a film of tetragonal Zr2Si(101) on cubic Bi4Si3O12(100) was studied in ML-r2SCAN+rVV10 with HSE06 band edges (remark: this method failed a lab check), where its electron Schottky barrier equals 2.00 eV.
Ca1 Ga1 Ge1 O6 Y1 (Pc) was studied in ML-r2SCAN+rVV10, where its modulus of rigidity (G) equals 103 GPa.
Within ML-r2SCAN+rVV10 with HSE06 band edges, P4/mmm PdHg(111) on P42/mnm TiO2(100) (remark: this method failed a lab check) is found to have an electron Schottky barrier of 0.38 eV.
Within ML-r2SCAN, Cd2 Hg4 Mo3 O15 (P4mm) (remark: without LO-TO splitting) is found to have a maximum zone-center phonon frequency (no LO-TO splitting) of 940 cm-1.
Within ML-r2SCAN, La solute in Al at 450 K is found to have a Gibbs energy of GB segregation of -1.82 eV.
A Sn atom occupying a Rb lattice site (Sn(Rb)) in Al1 Rb3 Se3 (C2/m) was studied in ML-r2SCAN+rVV10 with HSE06 band edges (remark: further charges may be stable), where its donor level (+/0) above E_v equals 1.77 eV.
Within ML-HSE06, Si on Al's site in Cu2GaAlSe4 (I-42m) (remark: further charges may be stable) is found to have a donor level (+/0) above E_v of 1.38 eV.
Within ML-r2SCAN, the B1 Cu1 S2 (1 1 0) surface (I-42d) is found to have an ionization potential (IP) of 5.55 eV.